* amorphous Si75Hf15Y10 oxide: ML-r2SCAN+rVV10 (remark: a learned potential made the glass) density 3.44 g cm⁻³
* FeTi2YN4 (space group I-4m2), (211) surface: ML-r2SCAN meta-GGA surface energy per unit area 1.43 J/m²
* RbSrLaH6 (space group Pc): ML-r2SCAN meta-GGA effective mass of holes 2.13 m_0
* 1L-BiOCl in contact with TaN (100): ML-r2SCAN+rVV10 unrelaxed W_sep 1.20 J/m²
* Sn3InTlCaLi2O8 (space group C2/c, no. 15), (100) face: ML-r2SCAN meta-GGA ionization potential 4.90 eV
* Si0.53Ti0.47O1.286N0.476 glass: ML-r2SCAN meta-GGA (remark: a learned potential made the glass) E_form -2.37 eV atom⁻¹
* CoAl(110) on In2O3(110) (bixbyite structure): ML-r2SCAN+rVV10 with HSE06 band edges Schottky barrier height for electrons -0.42 eV
* P-4m2 CdZnTe2(100) [zincblende (110)] on Pnma CaZrO3(100): ML-r2SCAN+rVV10 (remark: this method failed a lab check) work of interfacial separation 0.67 J/m²
* WV/a-SiO2: ML-r2SCAN meta-GGA (remark: a learned potential made the glass) rigid work of separation 2.25 J/m²
* Zr4Yb6O17 (space group P2/c, no. 13): ML-DD-r2SCANH with spin-orbit coupling predicted energy gap 5.09 eV
* KHg2Ge2As3P2 (space group R-3): ML-r2SCAN+rVV10 effective mass of holes 0.43 m_0
* VMgSrF6 (space group P-31c, no. 163): ML-r2SCAN+U (remark: without LO-TO splitting) highest-frequency Γ mode without LO–TO splitting 518 cm-1
* BiCuS2 (space group Pnma), Ni on Cu's site: ML-r2SCAN+rVV10 with HSE06 band edges (remark: further charges may be stable) (0/1−) thermodynamic transition level above the valence band edge 1.13 eV
* Bi2Al3La4Se2S (space group Cmcm, no. 63): ML-r2SCAN+rVV10 (remark: without LO-TO splitting) highest-frequency Γ mode without LO–TO splitting 375 cm-1
* In64As13Te23 glass: ML-r2SCAN with HSE06's shift (remark: a learned potential made the glass; this method failed a lab check) predicted Tauc band gap 0.32 eV
* Ba5(BO3)3F (space group Cm), F migration by the interstitial mechanism, charge: -1, path: the easiest: ML-HSE06 on a learned potential's paths migration barrier Em 0.18 eV